| Formula | Space group | Functional | Remark | Maximum zone-center phonon frequency (no LO-TO splitting) [cm-1] |
|---|---|---|---|---|
| monoclinic Al4As2Se3 | Pc | ML-r2SCAN+rVV10 | without LO-TO splitting | 433 |
| AgPrSe2 | P4212 | ML-r2SCAN+rVV10 | without LO-TO splitting | 193 |
| Ba3Ra3Al2B2S6O6 | P21/c | ML-r2SCAN | without LO-TO splitting | 1455 |
| orthorhombic Li2NaPO4 | Pmn21 | ML-r2SCANh | without LO-TO splitting | 1083 |
| triclinic platinum(IV) pyrophosphate | P-1 | ML-r2SCAN | without LO-TO splitting | 1213 |
| orthorhombic InSc7Li2O3 | Pmn21 | ML-r2SCAN | without LO-TO splitting | 511 |
| orthorhombic PtPd3Sb2 | Cmc21 | ML-r2SCAN | without LO-TO splitting | 209 |
| rhombohedral ordered Cs2K0.5Li0.5GaF6 | R-3m | ML-r2SCAN | without LO-TO splitting | 555 |
| SbScO3 | P63/mmc | ML-r2SCAN | without LO-TO splitting | 712 |
| monoclinic SiSO4 | Cm | ML-r2SCAN+rVV10 | without LO-TO splitting | 1261 |
| monoclinic In3Zr7LaBa2O22 | Pc | ML-HSE06 | without LO-TO splitting | 770 |
| NaIO4 | I41/a | ML-r2SCAN | without LO-TO splitting | 853 |
| monoclinic IrV9 | C2/m | ML-r2SCAN | without LO-TO splitting | 334 |
| C10H15Br2Cl3O | P21 | ML-r2SCANh | without LO-TO splitting | 3127 |
| triclinic NaIO2·3H2O | P-1 | ML-r2SCAN+rVV10 | without LO-TO splitting | 3765 |
| Ba2MnAl4VO12 | P-1 | ML-r2SCAN+U | without LO-TO splitting | 929 |
| monoclinic FrTaO5H4 | C2/c | ML-r2SCAN | without LO-TO splitting | 3629 |
| PbNd2Bi2S8 | Cc | ML-r2SCAN+rVV10 | without LO-TO splitting | 325 |
| tetragonal Ga2FeTe4 | I-42m | ML-r2SCAN+rVV10 | without LO-TO splitting | 229 |
| K2SnTe3 | C2/m | ML-r2SCAN+rVV10 | without LO-TO splitting | 196 |
| RbYbHfS4 | Imm2 | ML-r2SCAN | without LO-TO splitting | 342 |
| monoclinic In2Ba3Sb4 | C2/c | ML-r2SCAN | without LO-TO splitting | 171 |
| monoclinic NiBi2O4 | P21/c | ML-r2SCAN+rVV10 | without LO-TO splitting | 609 |
| K3CuBAsO6 | R3m | ML-r2SCAN0 | without LO-TO splitting | 1225 |